Estimated by a model fitted to DFT

Crystal; Method; Remark; Work of separation [J/m²]
ScPtSb(100)/Bi₂OS₂(001) junction; ML-r2SCAN+rVV10; -; 0.9
CuCl(110)/NbFeSb(110) junction; ML-r2SCAN+rVV10; -; 1.4
MoSi₂(110)/CuPN₂(100) junction; ML-r2SCAN+rVV10; this method failed a lab check: work of separation; 2.9
Ni₃Sn₄(100)/AlTi₄N₃(0001) junction; ML-r2SCAN+rVV10; -; 4
Co₂MnAl(111)/BiPO₄(0001) junction; ML-r2SCAN+rVV10; this method failed a lab check: work of separation; 2
TaN(101̄0) (P6̄2m)/TbHg(100) junction; ML-r2SCAN+rVV10; -; 3.9
VTc(100)/TiGe₂(111) junction; ML-r2SCAN+rVV10; -; 4.4
HfMo₂(100)/Pt(110) junction; ML-r2SCAN+rVV10; -; 6.7
ZrH₂(101)/MgV₂O₆(001) junction; ML-r2SCAN+rVV10; this method failed a lab check: work of separation; 1.4
Ta₂O₅(111)/Si₂N₂O(110) junction; ML-r2SCAN+rVV10; -; 2.1
InTe(100)/Sr₃As₄(010) junction; ML-r2SCAN+rVV10; this method failed a lab check: work of separation; 0.6
LaCu₂(0001)/VB(010) junction; ML-r2SCAN+rVV10; -; 3.9